Task: estimate the ML-r²SCAN result for NiRhSi<sub>2</sub> (space group P4mm, no. 99).
Answer: d(log moment)/d(log volume) 1.86

Task: estimate the ML-r2SCAN+U result for NiTiGeO<sub>5</sub> (space group Cc, no. 9).
Answer: d(log moment)/d(log volume) 0.04

Task: estimate the ML-r²SCAN result for Nb<sub>8</sub>NiAu<sub>3</sub> (space group P4/mmm, no. 123).
Answer: d(log moment)/d(log volume) 5.55

Q: What does ML-r²SCAN give for ZrGa4Os5 (space group P4/mmm)?
A: The d(log moment)/d(log volume) is 6.44.

Task: estimate the ML-r2SCAN+U result for Li<sub>2</sub>FeO<sub>2</sub> (space group Immm, no. 71).
Answer: d(log moment)/d(log volume) 0.10

Q: What does ML-r2SCAN+U give for ZnNiTi<sub>2</sub>O<sub>6</sub> (space group R3, no. 146)?
A: The d(log moment)/d(log volume) is 0.00.

Task: estimate the ML-r²SCAN result for Ca<sub>2</sub>RhVO<sub>6</sub> (space group P2<sub>1</sub>/c, no. 14).
Answer: d(log moment)/d(log volume) 1.05

Task: estimate the ML-r²SCAN result for GaRuO<sub>4</sub> (space group P2<sub>1</sub>/c, no. 14).
Answer: d(log moment)/d(log volume) 0.47

Task: estimate the ML-r²SCAN result for MnTiTaSe<sub>2</sub>S<sub>2</sub> (space group P-3m1, no. 164).
Answer: d(log moment)/d(log volume) 0.49

Task: estimate the ML-r²SCAN result for In<sub>6</sub>CoSb<sub>2</sub> (space group P-62m, no. 189).
Answer: d(log moment)/d(log volume) 4.73

Q: What does ML-r²SCAN give for Hf<sub>2</sub>V<sub>2</sub>Rh (space group I4/mmm, no. 139)?
A: The d(log moment)/d(log volume) is 3.41.

Q: What does ML-r2SCAN+U give for Mn(GeO3)2 (space group P21/c)?
A: The d(log moment)/d(log volume) is 0.44.

Q: What does ML-r2SCAN+rVV10 give for MnVS<sub>3</sub> (space group Cmcm, no. 63)?
A: The d(log moment)/d(log volume) is 0.39.

Task: estimate the ML-r²SCAN result for Li7Mo12O24 (space group P-1).
Answer: d(log moment)/d(log volume) 0.41

Q: What does ML-r2SCAN+rVV10 give for C<sub>8</sub>H<sub>34</sub>Co<sub>4</sub>N<sub>4</sub>O<sub>18</sub>S<sub>6</sub> (space group P-1, no. 2)?
A: The d(log moment)/d(log volume) is 0.00.

Task: estimate the ML-r2SCAN+U result for SrLaZnFeO<sub>6</sub> (space group Cm, no. 8).
Answer: d(log moment)/d(log volume) 0.51

Q: What does ML-r²SCAN give for CoSb<sub>2</sub>O<sub>6</sub> (space group P321, no. 150)?
A: The d(log moment)/d(log volume) is -0.01.

Task: estimate the ML-r²SCAN result for V<sub>3</sub>WCr<sub>2</sub> (space group P4/mmm, no. 123).
Answer: d(log moment)/d(log volume) 5.81

Task: estimate the ML-r²SCAN result for NiIr<sub>6</sub>Cu (space group P4/mmm, no. 123).
Answer: d(log moment)/d(log volume) 4.13

Task: estimate the ML-r2SCAN+U result for Ni<sub>2</sub>VO<sub>3</sub>(AsO<sub>4</sub>) (space group R-3, no. 148).
Answer: d(log moment)/d(log volume) 0.01

Task: estimate the ML-r²SCAN result for FePd<sub>4</sub>Ir<sub>3</sub> (space group P4/mmm, no. 123).
Answer: d(log moment)/d(log volume) 0.66

Q: What does ML-r²SCAN give for Ir<sub>2</sub>Ni<sub>3</sub>PtSb<sub>4</sub> (space group P-4m2, no. 115)?
A: The d(log moment)/d(log volume) is 5.70.

Q: What does ML-r2SCAN+U give for V<sub>3</sub>O<sub>4</sub> (space group I4<sub>1</sub>/a, no. 88)?
A: The d(log moment)/d(log volume) is 0.32.